compound & symmetry & system & theory & remark & result \\
\hline
Ba$_{2}$Cu$_{3}$Ga$_{5}$ & Ibam & - & ML-r²SCAN & - & Young modulus 71 GPa \\
Mg$_{2}$GeHfAs$_{4}$ & I$\bar{4}$ & substitutional lithium on the magnesium site & ML-HSE & further charges may be stable & trap depth E$_{c}$ − E$_{t}$ (−1/0) 1.5 eV \\
Li$_{8}$Fe$_{3}$SiN$_{6}$ & P$\bar{1}$ & - & ML-r²SCAN & - & Curie–Weiss temperature -1748 K \\
Sc$_{9}$Ta$_{3}$In$_{4}$Ir$_{16}$ & P4mm & - & ML-r²SCAN & - & density of states at the Fermi level 0.30 per eV per atom \\
LaIn$_{2}$O$_{2}$ & R$\bar{3}$m & - & ML-r²SCAN & - & magnetization M 0.00 Bohr magnetons per atom \\
K$_{8}$Zn$_{9}$Se$_{12}$S$_{3}$ & I$\bar{4}$m2 & - & ML-r²SCAN+rVV10 & - & longitudinal wave velocity 4.0 km s⁻¹ \\
Cs$_{2}$AgCoCl$_{6}$ & Immm & - & ML-r²SCAN+U+rVV10 & - & zero-point energy 23 meV per atom \\
Ca$_{3}$Ni$_{4}$Mn(SO$_{4}$)$_{8}$ & C2/m & - & ML-HSE & - & electronic polarizability 43 Å³ per formula unit \\
Cs$_{3}$NaTl$_{2}$I$_{6}$ & C2/m & - & ML-r²SCAN+rVV10 shifted to the HSE06 gap & - & η$_{max}$ of an ideal 0.5 μm thick solar cell (direct transitions only) 0 % \\
Rh3AsBi2 & Cmc21 & - & ML-r²SCAN & - & avg. Im ε$_{inter}$ for λ from 800 to 2500 nm 39 \\
Cs$_{2}$AgVF$_{6}$ & C2/m & - & ML-r²SCAN+U & - & Debye temperature θ$_{D}$ from the average phonon frequency 376 K \\
CaZrCrO$_{6}$ & P312 & - & ML-r²SCAN+SOC & - & spin splitting ΔE$_{VB}$ 1.3 meV \\